Rough figures, taken from calculations and perturbed at random

## monoclinic HfO2, lutetium replacing a hafnium atom beside calcium replacing a hafnium atom
approximate HSE06 results
binding energy (positive if they attract) (Ca_Hf(-2) + Lu_Hf(-1) → Ca_Hf–Lu_Hf(-3)): -0.54 eV